Estimated by a model fitted to DFT

Pr (0001) [P6₃/mmc]/Ba₂ZnO₃ (001) [C2/c] interface
functional: ML-estimated r2SCAN+rVV10
remark: this method failed a lab check: work of separation
work of separation: 1.17 J/m²

BN (0001) [P6₃/mmc]/ScNbO₄ (110) [P2/c] interface
functional: ML-estimated r2SCAN+rVV10
work of separation: 0.31 J/m²

MgTiO₃ (0001) covered by Mo (110)
functional: ML-estimated r2SCAN+rVV10
remark: this method failed a lab check: a work of adhesion's change between two substrates
work of separation: 1.42 J/m²

PdGa (100) [P2₁3]/RhSi (111) [P2₁3] interface
functional: ML-estimated r2SCAN+rVV10
work of separation: 2.88 J/m²

SnO₂ (110) [P4₂/mnm]/LiZnN (110) [F4̄3m] interface
functional: ML-estimated r2SCAN+rVV10
work of separation: 1.42 J/m²

Fm-3m LaSb(100) on I41/a CaZnF4(001)
functional: ML-estimated r2SCAN+rVV10
remark: this method failed a lab check: work of separation
work of separation: 0.85 J/m²

Mg (101̄1) [P6₃/mmc]/SrAg₅ (0001) [P6/mmm] interface
functional: ML-estimated r2SCAN+rVV10
work of separation: 1.93 J/m²

HfMo₂ (110) [Fd3̄m]/LaPt₂ (100) [Fd3̄m] interface
functional: ML-estimated r2SCAN+rVV10
work of separation: 3.67 J/m²

Pm-3m FeRh(100) on P213 CoSi(100)
functional: ML-estimated r2SCAN+rVV10
work of separation: 4.16 J/m²

Nb₃Te₄ (101̄0) [P6₃/m]/SrSn₂As₂ (0001) [R3̄m] interface
functional: ML-estimated r2SCAN+rVV10
work of separation: 0.72 J/m²

NiSi (001) [Pnma]/LuMg (110) [Pm3̄m] interface
functional: ML-estimated r2SCAN+rVV10
work of separation: 3.13 J/m²

Pd₅B₂ (100) [C2/c]/TiAl (101) [P4/mmm] interface
functional: ML-estimated r2SCAN+rVV10
work of separation: 3.98 J/m²

TiRu (110) [Pm3̄m]/Pd₄S (001) [P4̄2₁c] interface
functional: ML-estimated r2SCAN+rVV10
work of separation: 4.47 J/m²

S-terminated Ti₂SC (0001) covered by Zn (0001)
functional: ML-estimated r2SCAN+rVV10
remark: this method has passed no lab check, and failed one on pairs that react
work of separation: 1.02 J/m²

K (110) [Im3̄m]/BN (100) [F4̄3m] interface
functional: ML-estimated r2SCAN+rVV10
remark: this method failed a lab check: work of separation
work of separation: 1.88 J/m²

ScGe₂ (010) [Cmcm]/SrTiO₃ (110) [Pm3̄m] interface
functional: ML-estimated r2SCAN+rVV10
remark: this method failed a lab check: work of separation
work of separation: 1.49 J/m²

NiSi₂ (111) covered by Ni (111)
functional: ML-estimated r2SCAN+rVV10
remark: this method has passed no lab check, and failed one on pairs that react
work of separation: 3.99 J/m²

P4/nmm HfSiS(001) on I-43d Sc4C3(100)
functional: ML-estimated r2SCAN+rVV10
remark: this method failed a lab check: work of separation
work of separation: 1.43 J/m²

Cu₃Al (100) [Pmmn]/SrCaSi (100) [Pnma] interface
functional: ML-estimated r2SCAN+rVV10
remark: this method failed a lab check: work of separation
work of separation: 1.4 J/m²

InSe (0001) [R3m]/PrOI (001) [P4/nmm] interface
functional: ML-estimated r2SCAN+rVV10
work of separation: 0.19 J/m²

Ca (111) [Fm3̄m]/MoN (112̄0) [P6₃mc] interface
functional: ML-estimated r2SCAN+rVV10
work of separation: 2.59 J/m²

Ti₈Se₃ (201̄) [C2/m]/Cr₃C (010) [Pnma] interface
functional: ML-estimated r2SCAN+rVV10
work of separation: 5.26 J/m²

AlP (111)A [F4̄3m]/GaAs (111)A [F4̄3m] interface
functional: ML-estimated r2SCAN+rVV10
work of separation: 1.65 J/m²

CuInSe₂ (103) [I4̄2d]/BeTe (110) [F4̄3m] interface
functional: ML-estimated r2SCAN+rVV10
work of separation: 0.45 J/m²